| formula | symmetry | method | remark | result |
|---|---|---|---|---|
| NiSeS2 | R-3m | ML-r2SCAN meta-GGA | - | plasma frequency 3.16 eV |
| amorphous aluminum silicon barium lanthanum oxynitride (Al0.31Si0.26Ba0.26La0.17O0.782N0.479) | - | ML-r2SCAN+rVV10 | a learned potential made the glass | density 4.50 g/cm³ |